Estimated by a model fitted to DFT

At the surrogate r²SCAN+rVV10 level, a film of HfN (100) on YCuS2 (100) (remark: this method failed a lab check: work of separation) shows a work per unit area to separate the interface into two free surfaces of 1.07 J m-2. At the surrogate r²SCAN+rVV10 level, a film of NiGe (001) on Ti9Se2 (010) shows a work per unit area to separate the interface into two free surfaces of 2.29 J m-2. According to surrogate r²SCAN+rVV10, Fm-3m Ag(100) on Pnnm PtGe2(010) has a work per unit area to separate the interface into two free surfaces of 1.94 J m-2. According to surrogate r²SCAN+rVV10, Fm-3m NbN(100) on Fmmm Cs2P3(111) (remark: this method failed a lab check: work of separation) has a work per unit area to separate the interface into two free surfaces of 0.67 J m-2. According to surrogate r²SCAN+rVV10, a film of MoO3 (100) on KrF2 (101) has a work per unit area to separate the interface into two free surfaces of 0.14 J m-2. According to surrogate r²SCAN+rVV10, a film of MgAg (110) on SrRuO3 (100) has a work per unit area to separate the interface into two free surfaces of 2.3 J m-2. According to surrogate r²SCAN+rVV10, a film of Nb4O5 (100) on ZnSe (110) (remark: this method failed a lab check: work of separation) has a work per unit area to separate the interface into two free surfaces of 1.78 J m-2. According to surrogate r²SCAN+rVV10, Fm-3m PaAs(100) on F-43m ZnSe(110) (remark: this method failed a lab check: work of separation) has a work per unit area to separate the interface into two free surfaces of 0.86 J m-2. At the surrogate r²SCAN+rVV10 level, a film of Bi2Ir2O7 (110) on Nb3Te4 (10-10) shows a work per unit area to separate the interface into two free surfaces of 1.93 J m-2. At the surrogate r²SCAN+rVV10 level, Li (110) on a Sc2Si2O7 (110) substrate (remark: this method failed a lab check: a work of adhesion's change between two substrates) shows a reversible work per unit area to separate the interface into two free surfaces of 1.08 J m-2. According to surrogate r²SCAN+rVV10, a film of Hf5Al3N (0001) on Ti3SiC2 (0001) has a work per unit area to separate the interface into two free surfaces of 4.04 J m-2. According to surrogate r²SCAN+rVV10, a film of Cr5B3 (001) on FeS2 (100) (remark: this method failed a lab check: work of separation) has a work per unit area to separate the interface into two free surfaces of 4.03 J m-2. At the surrogate r²SCAN+rVV10 level, Pm-3m LaPb3(110) on P42/mnm TaO2(100) shows a work per unit area to separate the interface into two free surfaces of 0.99 J m-2. At the surrogate r²SCAN+rVV10 level, F-43m GaSb(100) on F-43m BeSe(110) shows a work per unit area to separate the interface into two free surfaces of 0.27 J m-2. According to surrogate r²SCAN+rVV10, a film of NiB (010) on ZrTe (11-20) has a work per unit area to separate the interface into two free surfaces of 1.82 J m-2. According to surrogate r²SCAN+rVV10, a film of GdSb (100) on TbZn (111) has a work per unit area to separate the interface into two free surfaces of 2.07 J m-2. At the surrogate r²SCAN+rVV10 level, a film of FeRh (100) on IrAs3 (100) (remark: this method failed a lab check: work of separation) shows a work per unit area to separate the interface into two free surfaces of 3.41 J m-2. According to surrogate r²SCAN+rVV10, a film of cubic TaN (100) on NdTe (100) has a work per unit area to separate the interface into two free surfaces of 1.47 J m-2. At the surrogate r²SCAN+rVV10 level, a film of Er2O2Se (0001) on ScAl3C3 (0001) shows a work per unit area to separate the interface into two free surfaces of 1.53 J m-2. According to surrogate r²SCAN+rVV10, a film of FePt (001) on MoSi2 (001) has a work per unit area to separate the interface into two free surfaces of 4.74 J m-2. At the surrogate r²SCAN+rVV10 level, a film of InTe (100) on Ti (0001) shows a work per unit area to separate the interface into two free surfaces of 2.26 J m-2. At the surrogate r²SCAN+rVV10 level, Cmcm VB(010) on Fm-3m ScSb(100) shows a work per unit area to separate the interface into two free surfaces of 3.65 J m-2. At the surrogate r²SCAN+rVV10 level, Pm-3m FeCo(110) on Cmce CoGe2(201) shows a work per unit area to separate the interface into two free surfaces of 3.71 J m-2. According to surrogate r²SCAN+rVV10, Rh (111) on a Sb2O3 (100) substrate (remark: this method failed a lab check: a work of adhesion's change between two substrates) has a reversible work per unit area to separate the interface into two free surfaces of 0.8 J m-2. According to surrogate r²SCAN+rVV10, P6/mmm MgB2(10-10) on Im-3m Nb(110) has a work per unit area to separate the interface into two free surfaces of 5.42 J m-2. At the surrogate r²SCAN+rVV10 level, Fm-3m Cs2SnCl6(110) on P-3m1 Ba3MgNb2O9(11-20) shows a work per unit area to separate the interface into two free surfaces of 0.61 J m-2. According to surrogate r²SCAN+rVV10, a film of Ta2Se3 (10-1) on YN (100) (remark: this method failed a lab check: work of separation) has a work per unit area to separate the interface into two free surfaces of 0.8 J m-2. According to surrogate r²SCAN+rVV10, Fm-3m Ca(100) on Pnnm CrB4(001) has a work per unit area to separate the interface into two free surfaces of 2.34 J m-2. According to surrogate r²SCAN+rVV10, a film of ScPt3 (100) on tetragonal HfO2 (100) (remark: this method failed a lab check: work of separation) has a work per unit area to separate the interface into two free surfaces of 1.81 J m-2. According to surrogate r²SCAN+rVV10, a film of ZrTe5 (010) on Pt2Si (101) has a work per unit area to separate the interface into two free surfaces of 0.88 J m-2. At the surrogate r²SCAN+rVV10 level, a film of FePt (100) on Al (111) shows a work per unit area to separate the interface into two free surfaces of 4.46 J m-2. According to surrogate r²SCAN+rVV10, a film of CuAu (110) on Fe (111) has a work per unit area to separate the interface into two free surfaces of 3.11 J m-2.